Within ML-r2SCAN, Ga₃BiO₆ (P1̄, triclinic) is found to have a K_0 of 115 GPa.